{"compound": "rubidium iridium germanide (RbIr5Ge2)", "space_group": "Immm, No. 71", "system": "(110) face", "method": "ML-r2SCAN meta-GGA", "WF [eV]": 3.56}
{"compound": "W", "space_group": "Pm-3n, No. 223", "system": "dilute solid solution of cobalt", "method": "ML-r2SCAN meta-GGA", "dissolution energy from the elemental solute [eV]": 0.76}